{"compound": "Li2O6RuTe", "space_group": "P-1", "method": "ML-r²SCAN shifted to the HSE06 gap + spin-orbit coupling", "efficiency of an ideal solar cell 0.5 μm thick by direct absorption [%]": 18}
{"compound": "CuN4PZn2", "space_group": "I-42m", "method": "ML-r²SCAN shifted to the HSE06 gap", "efficiency of an ideal solar cell 0.5 μm thick by direct absorption [%]": 17}
{"compound": "Ba2F6GeO", "space_group": "Cc", "method": "ML-r²SCAN shifted to the HSE06 gap", "efficiency of an ideal solar cell 0.5 μm thick by direct absorption [%]": 0}
{"compound": "Ba3Ni2O5", "space_group": "P4/mmm", "method": "ML-r²SCAN+U shifted to the HSE06 gap", "efficiency of an ideal solar cell 0.5 μm thick by direct absorption [%]": 10}
{"compound": "Cs5F6K", "space_group": "C2/m", "method": "ML-r²SCAN shifted to the HSE06 gap", "efficiency of an ideal solar cell 0.5 μm thick by direct absorption [%]": 0}
{"compound": "HNiO7P2Rb", "space_group": "P-1", "method": "ML-r²SCAN+U shifted to the HSE06 gap", "efficiency of an ideal solar cell 0.5 μm thick by direct absorption [%]": 0}
{"compound": "BaGeNiO5", "space_group": "C2/c", "method": "ML-r²SCAN+U shifted to the HSE06 gap", "efficiency of an ideal solar cell 0.5 μm thick by direct absorption [%]": 23}
{"compound": "GaInNa2S3Te", "space_group": "P1", "method": "ML-r²SCAN shifted to the HSE06 gap", "efficiency of an ideal solar cell 0.5 μm thick by direct absorption [%]": 4}
{"compound": "Bi4MnS7", "space_group": "C2/m", "method": "ML-r²SCAN shifted to the HSE06 gap", "efficiency of an ideal solar cell 0.5 μm thick by direct absorption [%]": 21}
{"compound": "C14H14N2O6Sn", "space_group": "C2/c", "method": "ML-r²SCAN+rVV10 shifted to the HSE06 gap", "efficiency of an ideal solar cell 0.5 μm thick by direct absorption [%]": 0}
{"compound": "AsCa2SbZn", "space_group": "Cmc21", "method": "ML-r²SCAN+rVV10 shifted to the HSE06 gap", "efficiency of an ideal solar cell 0.5 μm thick by direct absorption [%]": 13}
{"compound": "OPSbSr4", "space_group": "I4mm", "method": "ML-r²SCAN+rVV10 shifted to the HSE06 gap", "efficiency of an ideal solar cell 0.5 μm thick by direct absorption [%]": 24}
{"compound": "Ba2F2GeS3", "space_group": "P21", "method": "ML-r²SCAN shifted to the HSE06 gap", "efficiency of an ideal solar cell 0.5 μm thick by direct absorption [%]": 0}
{"compound": "Fe15Ni2O34Rh4Sr6", "space_group": "P21", "method": "ML-r²SCAN+U shifted to the HSE06 gap", "efficiency of an ideal solar cell 0.5 μm thick by direct absorption [%]": 21}
{"compound": "B2Mo2O9Pb2", "space_group": "Pna21", "method": "ML-r²SCAN shifted to the HSE06 gap", "efficiency of an ideal solar cell 0.5 μm thick by direct absorption [%]": 10}
{"compound": "SbH33C25N3O10", "space_group": "C2/c", "method": "ML-r²SCAN+rVV10 shifted to the HSE06 gap", "efficiency of an ideal solar cell 0.5 μm thick by direct absorption [%]": 5}
{"compound": "HfRb3S8Y3", "space_group": "R-3m", "method": "ML-r²SCAN+rVV10 shifted to the HSE06 gap", "efficiency of an ideal solar cell 0.5 μm thick by direct absorption [%]": 2}
{"compound": "BiCa2Fr2Sb", "space_group": "P4mm", "method": "ML-r²SCAN shifted to the HSE06 gap + spin-orbit coupling", "efficiency of an ideal solar cell 0.5 μm thick by direct absorption [%]": 26}
{"compound": "BaCaO6SrTe", "space_group": "P222", "method": "ML-r²SCAN shifted to the HSE06 gap", "efficiency of an ideal solar cell 0.5 μm thick by direct absorption [%]": 0}
{"compound": "C7H7FSe", "space_group": "Pna21", "method": "ML-r²SCAN+rVV10 shifted to the HSE06 gap", "efficiency of an ideal solar cell 0.5 μm thick by direct absorption [%]": 0}
{"compound": "CdCuRbSe2", "space_group": "Cmme", "method": "ML-r²SCAN+rVV10 shifted to the HSE06 gap", "efficiency of an ideal solar cell 0.5 μm thick by direct absorption [%]": 3}
{"compound": "FNiO3V", "space_group": "P-1", "method": "ML-r²SCAN shifted to the HSE06 gap", "efficiency of an ideal solar cell 0.5 μm thick by direct absorption [%]": 1}
{"compound": "CaGeO8P2", "space_group": "C2/c", "method": "ML-r²SCAN shifted to the HSE06 gap + spin-orbit coupling", "efficiency of an ideal solar cell 0.5 μm thick by direct absorption [%]": 0}
{"compound": "HoAgSe2", "space_group": "I41md", "method": "ML-r²SCAN shifted to the HSE06 gap", "efficiency of an ideal solar cell 0.5 μm thick by direct absorption [%]": 5}